Surrogate-model predictions

Crystal  Functional  Remark  Work per unit area to separate the interface into two free surfaces [J/m2]
film of Tl(10-10) on ZnSnF6(01-12)  ML-estimated r2SCAN+rVV10  this method failed a lab check: work of separation  0.57
film of SrPd2(100) on KGa3(112)  ML-estimated r2SCAN+rVV10  this method failed a lab check: work of separation  2